Surrogate-model predictions

ML-estimated HSE run on wurtzite AlN in P63mc, C on N's site next to P on N's site finished: binding energy Eb (energy cost of separating the pair) for Fermi level in the middle of the gap = 0.07 eV
surrogate HSE run on ordered Hf0.5Zr0.5O2 in Pc, no. 7, F–Lu defect pair (F_{O}–Lu_{Zr}), ordered arrangement of the alloy atoms finished: binding energy Eb (energy cost of separating the pair) for Fermi level at the conduction band minimum = 0.15 eV
ML-predicted HSE run on cassiterite (tin dioxide), Mg–Nb defect pair (Mg_{Sn}–Nb_{Sn}) finished: binding energy Eb (energy cost of separating the pair) for Mg_{Sn}^-1 + Nb_{Sn}^+1 ⇌ (Mg_{Sn}-Nb_{Sn})^0 = 1 eV
surrogate HSE run on zinc-blende ZnSe in F-43m, no. 216, In–La defect pair (In_{Zn}–La_{Zn}) finished: binding energy Eb (energy cost of separating the pair) for Fermi level at the conduction band minimum = -0.25 eV
ML-HSE run on h-boron nitride, Ga–K defect pair (Ga_{B}–K_{B}) finished: binding energy Eb (energy cost of separating the pair) for Ga_{B}^0 + K_{B}^0 ⇌ (Ga_{B}-K_{B})^0 = 1.1 eV
surrogate HSE run on 2H-MoS2 in P63/mmc, C on S's site next to interstitial F finished: binding energy Eb (energy cost of separating the pair) for C_{S}^-1 + F_{i}^-1 ⇌ (C_{S}-F_{i})^-2 = -0.03 eV
ML-estimated HSE run on anatase titanium dioxide, Ni–Co defect pair (Ni_{Ti}–Co_{i}) finished: binding energy Eb (energy cost of separating the pair) for neutral pair from neutral constituents = 4.03 eV
surrogate HSE run on CuAu-I ordered In0.5Ga0.5As, Hf–In defect pair (Hf_{Ga}–In_{As}), ordered arrangement of the alloy atoms finished: binding energy Eb (energy cost of separating the pair) for Hf_{Ga}^+1 + In_{As}^0 ⇌ (Hf_{Ga}-In_{As})^+1 = 0.34 eV
ML-estimated HSE run on diamond cubic silicon in Fd-3m, no. 227, F–K defect pair (F_{i}–K_{i}) finished: binding energy Eb (energy cost of separating the pair) for F_{i}^-1 + K_{i}^+1 ⇌ (F_{i}-K_{i})^0 = 0.86 eV
estimated HSE run on beta-silicon nitride, La–Sc defect pair (La_{Si}–Sc_{Si}) finished: binding energy Eb (energy cost of separating the pair) for La_{Si}^0 + Sc_{Si}^-1 ⇌ (La_{Si}-Sc_{Si})^-1 = 0.28 eV
surrogate HSE run on bixbyite yttrium oxide, In–O defect pair (In_{Y}–O_{i}) finished: binding energy Eb (energy cost of separating the pair) for Fermi level at the conduction band minimum = -0.75 eV
ML-estimated HSE run on wurtzite gallium nitride, Sc–Te defect pair (Sc_{Ga}–Te_{N}) finished: binding energy Eb (energy cost of separating the pair) for Fermi level in the middle of the gap = 0.1 eV
estimated HSE run on diamond-cubic Ge in Fd-3m, Pt on Ge's site next to Zr on Ge's site finished: binding energy Eb (energy cost of separating the pair) for Pt_{Ge}^0 + Zr_{Ge}^0 ⇌ (Pt_{Ge}-Zr_{Ge})^0 = 0.5 eV
surrogate HSE run on MgO (magnesium oxide) in Fm-3m, no. 225, As–H defect pair (As_{O}–H_{i}) finished: binding energy Eb (energy cost of separating the pair) for As_{O}^+3 + H_{i}^+1 ⇌ (As_{O}-H_{i})^+4 = -0.58 eV
ML-estimated HSE run on monoclinic ZrO2 in P21/c, Fe on Zr's site next to Hf on Zr's site finished: binding energy Eb (energy cost of separating the pair) for Fermi level in the middle of the gap = -0.01 eV
ML-estimated HSE run on zinc-blende aluminum arsenide, Ge–H defect pair (Ge_{Al}–H_{i}) finished: binding energy Eb (energy cost of separating the pair) for Ge_{Al}^+1 + H_{i}^+1 ⇌ (Ge_{Al}-H_{i})^+2 = -0.39 eV